None of the values below was calculated or measured; each is a machine-learned estimate of what the named method would yield. Some random noise has been added.

According to ML-HSE06, the neutral complex binding energy for the nearest-neighbour configuration of substitutional As on the N site and a single Zr atom replacing B in BN (P63/mmc) equals 1.5 eV.
We consider an extra B atom between lattice sites immediately neighbouring the La vacancy in LaAlO3 (remark: all defects neutral), for which the ML-HSE06 binding energy is 7.7 eV.
With exchange and correlation described by ML-HSE06, the pair dissociation energy (energy needed to split the neutral pair into isolated neutral defects) for the 1NN complex of the Pt interstitial with one Sn atom in place of a host N atom in Si2N2O (Cmc21) is about 6.2 eV.
In this work, the defect-defect binding energy for a single Fe atom replacing Si and a single Mo atom replacing Zr side by side in zircon, ZrSiO4 (remark: all defects neutral) at the ML-HSE06 level is 1.7 eV.
For an adsorbed Sc atom in the first coordination shell of one Ru atom in place of a host Mo atom in monolayer MoSe2 (remark: all defects neutral), the pair binding energy at the ML-HSE06 level of theory is about 2.85 eV.
Here the neutral-state binding energy for quartz-type GeO2 with interstitial Zr sitting right next to the In-on-Ge substitution is given by ML-HSE06 as 5.51 eV.
Note that the ML-HSE06 binding energy (separated minus paired, all defects neutral) for a defect pair in SrTiO3 (I4/mcm) with Mg occupying one Sr site next to substitutional Sc on the Sr site is 1.1 eV.
The value we adopt for the ML-HSE06 binding energy (energy released when two neutral defects form a neutral pair) of substitutional P on the Ga site with a single Li atom replacing Ga as its nearest neighbour in GaN (P63mc) is 4.4 eV.
With exchange and correlation described by ML-HSE06, the complex binding energy (sum of the two neutral formation energies minus that of the neutral pair) for the defect formed when the Hf vacancy captures an extra Fe atom between lattice sites in HfZrO4 (Pc) is 8.8 eV.
The value we adopt for the ML-HSE06 binding energy (neutral pair relative to its separate neutral parts, positive if bound) of a complex of a single vanadium interstitial and one B atom in place of a host In atom at nearest-neighbour separation in InGaZnO4 is 3.3 eV.
For the association energy (energy released on pairing, with all species neutral) for substitutional Si on the Se site in the first coordination shell of Re at a site normally held by Zn in ZnSe (F-43m), the ML-HSE06 value is 3.2 eV.
The ML-HSE06 prediction for the binding energy (energy released when two neutral defects form a neutral pair) of Cu occupying one Ga site next to substitutional Si on the P site in zinc-blende GaP is 0.6 eV.
For the Pd_i defect captured by an empty B lattice site in BAs, the binding energy (neutral pair relative to its separate neutral parts, positive if bound) at the ML-HSE06 level of theory is about 4.4 eV.
